Estimated by a model fitted to DFT

Within estimated hybrid DFT (HSE06), a K interstitial paired with a Na interstitial (K_i–Na_i) in beta-silicon nitride [P6_3/m] is found to have an E_bind (energy released on pairing) for Fermi energy at the valence band edge of -0.43 eV.